ML-r2SCAN+rVV10 predicts that YPtSb (110) deposited on RuSb2 (010) (remark: this method failed a lab check) has a W_sep of 1.70 J m-2.